Estimated by a model fitted to DFT

Compound & Functional & Work of separation [J/m²] \\
\hline
trigonal titanium ditelluride (0001)/cubic PtAl(111) interface & ML-estimated r²SCAN+rVV10 & 1.1 \\